Machine-learning estimates, not calculations

cubic NbRuSb (100) covered by cubic TbHg (110) by estimated r2SCAN+rVV10 (remark: this method failed a lab check: work of separation) -> W$_{sep}$ 2.49 J m⁻²